Estimates for ideal, clean interfaces

Q: What does ML-r2SCAN+rVV10 give for Cmcm Zr$_3$AlN (001) on top of P$\bar{4}$m2 InGaAs$_2$ (112) [zincblende (110)] (remark: this method failed a lab check: work of separation)?
A: The ideal work of separation is 2.03 J m⁻².

Task: estimate the ML-r2SCAN+rVV10 result for Fd$\bar{3}$m MgCu$_2$ (111) on top of R$\bar{3}$m PtCoO$_2$ (01$\bar{1}$2).
Answer: ideal work of separation 2.64 J m⁻²